Approximate values: calculated results with some random noise added.

For reference, the approximate DFT-r2SCAN segregation energy at the deepest site for platinum containing dissolved antimony at 900 kelvin is about -0.78 eV.
Based on approximate DFT-r2SCAN, the lowest energy found relative to the nearest pair (charge +2, 4.52 Å apart) for Sn on the Hf site next to the O vacancy (Sn_{Hf}–V_{O}) in monoclinic HfO₂ (P2₁/c) is estimated at 0.1 eV.
Method: approximate DFT-HSE06; property: energy relative to the main interface site (in place of Ga, in the second atomic layer of GaSb); structure: the InAs/GaSb(001) heterostructure with an interfacial Ga atom replaced by Sc (1.33×10¹⁴ atoms/cm²); value: about -0.03 eV.
This section concerns interstitial O next to interstitial O in alpha-Al2O3 (R-3c), whose binding energy (positive if they attract) (between neutral defects) in approximate DFT-HSE06 is about 0.47 eV.
Evaluating the binding energy (positive if they attract) (between neutral defects) for Ba on Hf's site next to interstitial Li in monoclinic HfO2 (P21/c) (remark: the host may rearrange around Ba_Hf(0)) with approximate DFT-HSE06 gives 4.07 eV.
For the segregation energy (from the interior of GaAs) of the Al₀.₅Ga₀.₅As/GaAs(001) heterostructure with an interfacial As atom replaced by O (1.56×10¹⁴ atoms/cm²), approximate DFT-HSE06 yields about -1.0 eV.
Next is a Rh₃Ir electrode on a-ZrO₂ (remark: a learned potential made the glass), where approximate DFT-r2SCAN puts the unrelaxed work of separation at about 1.62 J/m².
The approximate DFT-HSE06 binding energy (positive if they attract) (between neutral defects) for a C interstitial next to a C interstitial (Cᵢ–Cᵢ) in diamond (C) is 7.03 eV.
Estimated transition level above valence band (+1/0) for Li on Be's site in wurtzite BeO (P63mc) (approximate DFT-r2SCAN): about -0.09 eV.
